Machine-learning estimates, not calculations

## AlAs (aluminum arsenide), complex of an antimony-for-aluminum substitution and the hydrogen interstitial
estimated HSE06 results
E_b for neutral pair from neutral constituents (energy cost of separating the pair): 1.68 eV

## h-boron nitride, complex of a carbon-for-boron substitution and a silicon-for-nitrogen substitution
ML-estimated HSE06 results
E_b for (C_B–Si_N)^{-1} formed from C_B^{0} + Si_N^{-1} (energy cost of separating the pair): 1.65 eV

## AlN (aluminum nitride), complex of antisite aluminum on the nitrogen sublattice and a beryllium-for-aluminum substitution
ML-HSE06 results
E_b for (Al_N–Be_Al)^{+3} formed from Al_N^{+4} + Be_Al^{-1} (energy cost of separating the pair): 4.12 eV

## 2H-tungsten disulphide in P6_3/mmc, complex of a magnesium-for-tungsten substitution and a tantalum-for-tungsten substitution
ML-HSE06 results
E_b for neutral pair from neutral constituents (energy cost of separating the pair): 0.44 eV